Rough figures, taken from calculations and perturbed at random

When a nearest-neighbor pair of an extra, interstitial hydrogen atom and gallium replacing an aluminum atom in corundum (Al2O3) is calculated with approximate HSE06 (remark: Ga_Al–H_i(-3) has rearranged away from the named sites; some electrons of Ga_Al–H_i(-3) may be the host's own; some electrons of Ga_Al(-2) may be the host's own), the binding energy (positive if they attract) (Ga_Al(-2) + H_i(-1) → Ga_Al–H_i(-3)) is -0.26 eV.
We ran approximate HSE06 on the S_P-Te_P complex in zinc-blende GaP and found that its pair binding energy (S_P(+1) + Te_P(+1) → S_P–Te_P(+2)) is -0.25 eV.
When Ti replacing a Hf atom paired with a H atom at an interstitial site in HfSiO4 (I41/amd) is calculated with approximate HSE06, the transition level above valence band (+1/0) is 3.49 eV.
We ran approximate r2SCAN on Ti substituting In and migrating via a In vacancy, q = -2 in InP (zinc-blende) and found that its diffusion barrier (in all three dimensions) is 1.55 eV.